formula, functional, remark, formation energy [eV/atom]
amorphous Y51Si49 oxynitride with 23% N, ML-r²SCAN, a learned potential made the glass, -2.92